orthorhombic SiS2(010) on a cubic Si(100) substrate, fit 2
functional: ML-r2SCAN+rVV10
remark: this method failed a lab check
work of separation per unit area: 0.27 J/m2

trigonal Nd2O2Se(01-11) on a hexagonal Mg(10-10) substrate, fit 2
functional: ML-r2SCAN+rVV10
remark: this method failed a lab check
work of separation per unit area: 0.81 J/m2

I4/m Nb5Se4(110) on Im-3m W(100)
functional: ML-r2SCAN+rVV10
remark: this method failed a lab check
work of separation per unit area: 2.76 J/m2

cubic MgSe(100) on a SnSe(010) [Cmcm] substrate
functional: ML-r2SCAN+rVV10
remark: this method failed a lab check
work of separation per unit area: 0.39 J/m2

R-3m Sr3P2O8(0001) on F-43m GaAs(100), fit 2
functional: ML-r2SCAN+rVV10
remark: this method failed a lab check
work of separation per unit area: 0.62 J/m2

orthorhombic SrCO3(100) on a trigonal GaPO4(0001) substrate
functional: ML-r2SCAN+rVV10
remark: this method failed a lab check
work of separation per unit area: 1.55 J/m2

cubic HoTe(100) on a hexagonal ZnO(10-10) substrate
functional: ML-r2SCAN+rVV10
remark: this method failed a lab check
work of separation per unit area: 1.50 J/m2

tetragonal Cu2HgGeS4(001) on an orthorhombic Ta3N5(110) substrate
functional: ML-r2SCAN+rVV10
remark: this method failed a lab check
work of separation per unit area: 0.79 J/m2

hexagonal TaB2(0001) on a cubic Ni3Ge(111) substrate
functional: ML-r2SCAN+rVV10
remark: this method failed a lab check
work of separation per unit area: 5.05 J/m2

Fd-3m LiZn(111) on R-3c CaCO3(0001)
functional: ML-r2SCAN+rVV10
remark: this method failed a lab check
work of separation per unit area: 0.75 J/m2

Cmcm TaB(010) on Fm-3m Cu(100)
functional: ML-r2SCAN+rVV10
remark: this method failed a lab check
work of separation per unit area: 4.31 J/m2

scheelite CaWO4(001) on a SiO2(110) [I-42d] substrate, fit 2
functional: ML-r2SCAN+rVV10
remark: this method failed a lab check
work of separation per unit area: 1.94 J/m2